Surrogate-model predictions

## wurtzite GaN (space group P63mc), Sr on Ga's site next to Y on Ga's site
ML-HSE06 results
remark: shallow levels aren't counted
transition level below conduction band (+1/0): 2.89 eV

## monoclinic HfO2, C–Nb defect pair (C_Hf–Nb_Hf)
ML-HSE06 results
remark: shallow levels aren't counted
transition level below conduction band (+3/+2): 5.43 eV

## 4H-SiC, complex formed by a F-for-C substitution and a vanadium-for-C substitution
ML-estimated HSE06 results
remark: shallow levels aren't counted
transition level below conduction band (0/-1): 0.39 eV

## diamond-cubic Ge (space group No. 227), Al–In defect pair (Al_Ge–In_Ge)
ML-HSE06 results
remark: shallow levels aren't counted
transition level below conduction band (-1/-2): 0.38 eV

## C-type Sc2O3, Te–C defect pair (Te_O–C_i)
surrogate HSE06 results
remark: shallow levels aren't counted
transition level below conduction band (+2/0): 2.62 eV

## h-BN (space group P63/mmc), B on N's site next to Zn on B's site
ML-estimated HSE06 results
remark: shallow levels aren't counted
transition level below conduction band (-1/-2): 0.78 eV